# Machine-learning estimates for known or invented materials (not calculations)

We ran ML-r²SCAN+U on rhombohedral F9FeMgSi in R3m, rhombohedral and found that its log moment slope with log volume is -0.02. We ran ML-r²SCAN+U on Ag$_2$Mn$_8$O$_{27}$Te$_8$ in P2$_1$3, no. 198 and found that its log moment slope with log volume is 0.10. We ran ML-r²SCAN+U on CuB2O4 in C2/c and found that its log moment slope with log volume is 0.05. When Cu$_6$Sb$_5$ in P4/mmm, no. 123 is calculated with ML-r2SCAN, the log moment slope with log volume is 2.36. When In$_3$Mn$_4$Pd$_9$ in P$\bar{3}$m1, no. 164 is calculated with ML-r2SCAN, the log moment slope with log volume is 0.26. When Fe$_2$HfIn$_3$Pd$_6$Ti$_{12}$ in P1, no. 1 is calculated with ML-r2SCAN, the log moment slope with log volume is 3.05. When NiScY$_2$ in Pnma, no. 62 is calculated with ML-r2SCAN, the log moment slope with log volume is 1.31.